compound; space group; case; theory; remark; result
NiRh6Pt5; #71; -; ML-r2SCAN meta-GGA; -; elastic stiffness C13 188 GPa
Ba4Y2Cu6O13; #69; -; ML-r2SCAN meta-GGA; -; VB1–VB2 splitting in the spin channel of the VBM 0.007 eV
Ta5Mo4Ti; #123; -; ML-r2SCAN meta-GGA; -; ρ × λ (best axis) 6.61 ×10⁻¹⁶ Ω m²
Pnma LaGaO3(001) on I-4 Cu2ZnSnS4(100); -; -; ML-r²SCAN+rVV10; -; shortest interfacial contact distance 1.93 Å
HgTaO3; Amm2; -; ML-r2SCAN meta-GGA; -; SOC-corrected cohesive energy 5.56 eV/atom
RhTiCuSe4; #8; -; ML-r2SCAN meta-GGA; -; volume dependence of the magnetic moment, ∂ln m/∂ln V 2.54
K4YRu3Pt12; #12; -; ML-r²SCAN+U; -; saturation magnetization 0.014 T
Ca2Sn; I212121; Li on Ca's site; ML-HSE06 hybrid DFT; further charges may be stable; (0/1-) defect level below the bottom of the conduction band 0.50 eV
Fm-3m Rh(110) on P63/mmc Nb2GaC(0001); -; -; ML-r²SCAN+rVV10; -; ΔΦ (Rh relative to Nb2GaC) -0.13 eV
Hf6GeTe2; #189; -; ML-r2SCAN meta-GGA; -; imaginary part of the dielectric constant due to interband transitions at 0.5 eV 56
LaYPt10; #47; -; ML-r2SCAN meta-GGA; -; imaginary part of the dielectric constant due to interband transitions at 1.25 eV 36.5
BaGeTe2; #6; -; ML-r2SCAN meta-GGA; -; zero-point energy 17.4 meV atom⁻¹
HfNbN2; #194; -; ML-r2SCAN meta-GGA; -; mass density 11.1 g cm⁻³
Ir2RhSe4; #166; -; ML-rev-vdW-DF2; -; magnetic moment 0.000 Bohr magnetons per atom
Sr3TeO2; #225; -; ML-r2SCAN meta-GGA; -; predicted direct gap Eg^dir 2.30 eV
Al3Sc (111) in contact with Hf-terminated SrHfO3 (010); -; -; ML-r²SCAN+rVV10; this method failed a lab check; contact angle 99 °
Cu5AlO4; #74; -; ML-HSE06 hybrid DFT; -; optical index n 2.43
Cu4NiIr3; #12; -; ML-r2SCAN meta-GGA; -; transverse wave speed cT 2.48 km/s
V3Zn2Ga; #123; -; ML-r2SCAN meta-GGA; -; absorption cross section per unit volume of a small sphere in water from 400 to 700 nm 10.0 μm²/μm³
VCaO3; #185; -; ML-r²SCAN+U and HSE06; -; magnitude of the hydrostatic piezoelectric strain constant 2.75 pC/N
Cs3ZnH5; #140; -; ML-r2SCAN meta-GGA; -; vibrational free energy at 50 K 84.6 meV atom⁻¹
Sr2LaTaN4; #31; -; ML-r²SCAN shifted to the HSE06 gap; -; α at 589 nm (direct transitions only) 0.0 per μm
La5Mg6ZnGa10Pd3; #115; -; ML-r2SCAN meta-GGA; -; −Re(ε)/Im(ε) at a wavelength of 633 nm 0.26
Tc2MnFe; #47; -; ML-r2SCAN meta-GGA; -; imaginary part of the dielectric constant due to interband transitions at 1 eV 60